Y6ErAl3Ge2Ru9 (P4/mmm, tetragonal); ML-r2SCAN meta-GGA; modulus of rigidity 65 GPa
Cu8TiMg6Ge (P-62m, hexagonal); ML-r2SCAN meta-GGA; modulus of rigidity 40.8 GPa
Ra9Sn4SbAuO22 (P21/m, monoclinic); ML-HSE06 hybrid DFT; optical permittivity ε_opt 4.11
Cd2HgS3 (Cc, monoclinic); ML-r2SCAN meta-GGA; r2SCAN electronic dielectric constant 6.63
Mg0.9375Cd0.0625S/Al0.8125In0.1875As, coherently strained to (001)-oriented GaAs; ML-HSE06 + SOC (remark: this method failed a lab check); conduction band offset ΔEc (positive if lower in the first layer) -0.12 eV
Nb3Pt2O10 (Pna21, orthorhombic), neutral oxygen vacancy (V(O)), O-rich; ML-r2SCAN meta-GGA; defect formation energy 2.91 eV
PuZnO3 (R-3, rhombohedral); ML-PBE0; predicted band-gap energy 3.60 eV
(010) Ga3CrV12 surface (Pmmm, orthorhombic); ML-r2SCAN meta-GGA; surface energy σ 2.43 J/m2
Tm2YK3Se6 (C2/m, monoclinic); ML-r2SCAN meta-GGA; effective hole mass 0.72 m0
Al2CS (P-4m2, tetragonal), silicon dopant on an aluminum site (Si(Al)), in the growth that favours it most; ML-r²SCAN with HSE06 band edges (remark: further charges may be stable); ΔHf (EF = E_VBM + Eg/2) -0.07 eV
CrScY2S6 (P21/c, monoclinic); ML-r2SCAN meta-GGA (remark: without LO-TO splitting); highest phonon wavenumber at q = 0 (without LO–TO splitting) 365 cm⁻¹
TiCu contact to O-terminated diamond(111); ML-r2SCAN meta-GGA; energy per unit interface area -6.63 J/m2